formula, theory, remark, work of separation per unit area [J/m²]
"CoAl2O4(110) [Fd-3m]/BaS3(001) [P-421m] interface, lattice match 2", ML-r2SCAN+rVV10, this method failed a lab check, 0.98
Pm-3m CoGa(110) on I41/a SrWO4(001), ML-r2SCAN+rVV10, this method failed a lab check, 0.53
CaS(100) [Fm-3m]/ZnSnF6(01-12) [R-3] interface, ML-r2SCAN+rVV10, this method failed a lab check, 0.48
Ta2B(211) [I4/mcm]/Cu2SiSe3(010) [Cc] interface, ML-r2SCAN+rVV10, this method failed a lab check, 2.61
Fd-3m YIr2(111) on P-3m1 La2O2S(0001), ML-r2SCAN+rVV10, this method failed a lab check, 1.73
InSb(110) [F-43m]/HfZrO4(101) [P-1] [baddeleyite (-101)] interface, ML-r2SCAN+rVV10, this method failed a lab check, 0.56
Ni2Si(100) [Pnma]/InP(110) [F-43m] interface, ML-r2SCAN+rVV10, this method failed a lab check, 2.21
ZnSiO3(100) [C2/c]/IrSi(010) [Pnma] interface, ML-r2SCAN+rVV10, this method failed a lab check, 1.76